Learned estimates of DFT results for known or invented materials (not first-principles results).

amorphous Se-As-P (29 at.% As and 24 at.% P, balance Se) / ML-r2SCAN+rVV10 (remark: a learned potential made the glass) / tensile modulus: 17.3 GPa
amorphous Ti-Bi-W-O (cation ratio Ti:Bi:W = 88:8:4) / ML-r2SCAN+rVV10 (remark: a learned potential made the glass) / tensile modulus: 112 GPa
amorphous Mg-Zr (41 at.% Zr, balance Mg) / ML-DFT (r2SCAN) (remark: a learned potential made the glass; the modulus is about 15% above a fully relaxed glass's) / tensile modulus: 56 GPa
amorphous Hf27.7Lu9.2O51.1N12 / ML-r2SCAN+rVV10 (remark: a learned potential made the glass) / tensile modulus: 147 GPa